MnBe2Co2Te3Se4 [I41md]; ML-r²SCAN+rVV10; mean linear CTE at 300 K: 8.6 ppm/°C